# A fitted model's guesses (not first-principles results)

Q: What does ML-HSE06 + SOC give for the junction between In0.4375Al0.1875Ga0.375As0.5Sb0.5 and In0.8125Ga0.1875As0.625P0.375 on a (001) GaSb substrate (remark: this method failed a lab check)?
A: The E_v(In0.4375Al0.1875Ga0.375As0.5Sb0.5) - E_v(In0.8125Ga0.1875As0.625P0.375) is 0.26 eV.